Note: every value here is a machine-learned estimate of the named method's result; none was calculated or measured. Some random noise has been added.

With the ML-estimated HSE functional, the complex binding energy for neutral pair from neutral constituents (> 0 is attractive) for a defect pair of Li at the Zr position and W at an interstitial site in baddeleyite (zirconium(IV) oxide) works out to 8.98 eV.
If ML-estimated HSE is used for a pair made of an oxygen monovacancy and interstitial fluorine in ZrHfO4 (Pc, #7, an ordered alloy), the resulting binding energy (positive if they attract) (between neutral defects) is 6.84 eV.
With exchange and correlation described by ML-estimated HSE, the pairing energy (neutral defects, > 0 is attractive) for the Mo–Y complex (Mo(i)–Y(Cd)) in zinc blende CdTe (F-43m) is 1.0 eV.
The entry for a nearest-neighbor Sb_Ga–B_i pair in monoclinic Ga2O3 records the ML-estimated HSE binding energy (positive if they attract) (between neutral defects) as -0.56 eV.
In ML-estimated HSE, the binding energy (positive if they attract) (between neutral defects) associated with vanadium on Si's site next to Zr on Si's site in HfSiO4 (I41/amd) is 0.2 eV.
For the complex formed by an interstitial vanadium atom and a P vacancy defect in gallium monophosphide, the association energy (isolated defects minus complex) for neutral defects expected from ML-estimated HSE is 2.8 eV.
ML-estimated HSE puts the pair binding energy for neutral pair from neutral constituents (> 0 is attractive) for a vacancy of As next to Mo on In's site in CuAu-I ordered InGaAs2 (P-4m2, an ordered alloy) at about -0.2 eV.
Density functional theory with ML-estimated HSE puts the binding energy of the complex for neutral defects (positive means attraction) for a pair made of a cobalt dopant on a cadmium site and aluminum in an interstitial position (Co_Cd–Al_i) in zinc-blende CdTe at 1.35 eV.
What does ML-estimated HSE give for the pairing energy (energy cost of separating the pair) for neutral pair from neutral constituents of a defect pair of an interstitial Al atom and Fe at the La position in hexagonal La2O3? 3.79 eV.
The ML-estimated HSE prediction for the pairing energy for neutral pair from neutral constituents (> 0 is attractive) of the (O_As + Alᵢ) complex in cubic BAs is 3.70 eV.
Property: binding energy (positive if they attract) (between neutral defects); system: interstitial Ag next to interstitial Cl in Si2N2O (Cmc21); ML-estimated HSE value: 4.5 eV.
Checked the ML-estimated HSE E_bind (> 0 is attractive) for neutral defects for the (Hf_i + C_i) complex in θ-Al2O3 and got 5.19 eV.
